Output of a DFT surrogate for possibly hypothetical materials (not first-principles results):

ML-r2SCAN shifted to the HSE06 gap predicts that O4 Sn1 Sr1 (I41/amd, #141) has a predicted onset above band gap of 0.250 eV.

ML-r2SCAN meta-GGA predicts that B2 Rh3 Zr1 (P4/mbm, #127) has an interband ε2 (2 eV) of 21.6.